ML estimates for known or invented materials:

La2AgAlS5 (space group I-42m), at 300 K
functional: ML-r2SCAN+rVV10
lattice thermal conductivity without isotope scattering: 1.12 W/(m·K)

rhombohedral KYSe2 (space group R-3m), T/K = 300
functional: ML-r2SCAN+rVV10
lattice thermal conductivity without isotope scattering: 4.9 W/(m·K)

triclinic K4PbS4 (space group P-1), T/K = 300
functional: ML-r2SCAN
lattice thermal conductivity without isotope scattering: 0.59 W/(m·K)

tetragonal GdAcV2O8 (space group I-4m2), T/K = 300
functional: ML-r2SCAN
lattice thermal conductivity without isotope scattering: 5.1 W/(m·K)